Mn15O16 [R-3m, No. 166], (0001) facet by an ML model of the study of adsorption in HSE06+D4 (starting from r2SCAN+rVV10's structures) -> S adsorption energy (HSE06+D4) -0.75 eV
amorphous Ni61N39 oxide by ML-r2SCAN with HSE06's shift (remark: a learned potential made the glass; this method failed a lab check) -> estimated E_Tauc 3.95 eV
Lu5Si3 on Si(110), with segregated S by ML-r2SCAN with HSE06 band edges (remark: this method failed a lab check) -> n-type Schottky barrier 0.31 eV
AuInZr [F-43m, No. 216], Ge replacing In (Ge_{In}), in the growth limit that most favours this defect by ML-r2SCAN with HSE06 band edges (remark: further charges may be stable) -> defect formation energy at mid-gap 0.25 eV
Bi2O4TeY [P4/mmm, No. 123] by ML-DFT-r2SCAN -> estimated Eg 0.00 eV
spinel Sc2Se4Zn, (111) facet, from the bulk band edges by ML-DFT-r2SCAN -> IP 4.83 eV
Ba2GeAs4 [I-42d] by ML-DFT-r2SCAN -> high-frequency dielectric constant 10.7
Ag5Y3Zn6 [Immm, No. 71], (013) facet by ML-DFT-r2SCAN -> work function φ 3.76 eV
In6Sn2Sr [P4/mmm, No. 123] by ML-DFT-r2SCAN -> bulk modulus B 39.8 GPa
LaInO3/Ba0.5Pb0.5HfO3 on SmYO3(001) by an ML model of a dielectric-dependent hybrid + spin-orbit coupling (remark: this method failed a lab check) -> ΔEv (LaInO3 relative to Ba0.5Pb0.5HfO3) -0.26 eV
KAgMo3O10 [Pnma] by ML-r2SCAN+U -> average electron effective mass 3.6 mₑ
TiN(001) on LiAlO2(100) (γ-LiAlO2 structure) by ML-r2SCAN+rVV10 (remark: this method failed a lab check) -> ideal work of separation (W_sep) 0.74 J m⁻²